Surrogate-model predictions

| Formula | Space group | System | Theory | Complex binding energy for n-type limit, E$_{F}$ = E$_{c}$ (energy released on pairing) [eV] |
|---|---|---|---|---|
| alpha-quartz silica | #154 | P$_{Si}$-Cu$_{i}$ pair | ML-estimated hybrid DFT (HSE06) | 0.47 |